Estimates for ideal, clean interfaces

ML-estimated r2SCAN+rVV10 predicts that cubic Ta (100)/tetragonal Rb2HgO2 (101) (remark: this method failed a lab check: work of separation) has an interfacial work of separation of 2.14 J m-2.

ML-estimated r2SCAN+rVV10 gives C2/m Pt3Si(10-1) on I4/m Zr5Te4(100) an interfacial work of separation of 1.71 J m-2.

ML-estimated r2SCAN+rVV10 gives cubic Rb2Te (110)/trigonal SrMg2N2 (10-11) an interfacial work of separation of 0.33 J m-2.

ML-estimated r2SCAN+rVV10 predicts that orthorhombic Nb2B3 (010)/orthorhombic NiSb2 (101) has an interfacial work of separation of 2.78 J m-2.

ML-estimated r2SCAN+rVV10 predicts that P6/mmm BaAg5(0001) on Fm-3m Co2MnSn(111) has an interfacial work of separation of 2.55 J m-2.

ML-estimated r2SCAN+rVV10 gives cubic LiF (100)/tetragonal Ba2SnO4 (001) an interfacial work of separation of 0.52 J m-2.

ML-estimated r2SCAN+rVV10 predicts that hexagonal LaCu2 (0001)/cubic NiSi2 (111) has an interfacial work of separation of 2.89 J m-2.

ML-estimated r2SCAN+rVV10 gives R3m RbIO3(11-20) on P42/mnm SnO2(110) an interfacial work of separation of 0.91 J m-2.

ML-estimated r2SCAN+rVV10 gives Fm-3m Co(100) on P-31m InSiTe3(0001) (remark: this method failed a lab check: work of separation) an interfacial work of separation of 1.43 J m-2.

ML-estimated r2SCAN+rVV10 predicts that Al (111) on a Mo2N (101) substrate (remark: this method has passed no lab check, and failed one on pairs that react) has an interfacial work of separation of 3.12 J m-2.

ML-estimated r2SCAN+rVV10 gives cubic ZrRh3 (100)/hexagonal RhTe (10-11) an interfacial work of separation of 3.08 J m-2.

ML-estimated r2SCAN+rVV10 predicts that rhombohedral Sb (01-15)/tetragonal CsAuCl3 (112) (remark: this method failed a lab check: work of separation) has an interfacial work of separation of 0.32 J m-2.